Estimated by a model fitted to DFT

Calculations on the Zn$_{Al}$–Fe$_{Al}$ pair in α-aluminum(III) oxide in R$\bar{3}$c with estimated DFT-HSE06 yield a binding energy (positive if they attract) (Fermi level at mid-gap) of 0.13 eV.
With surrogate DFT-HSE06, we obtain for the Mn$_{i}$–Sc$_{Si}$ pair in 4H-carborundum in P6$_3$mc a binding energy (positive if they attract) (Sc_Si(-1) + Mn_i(+1) → Sc_Si–Mn_i(0)) of 1.11 eV.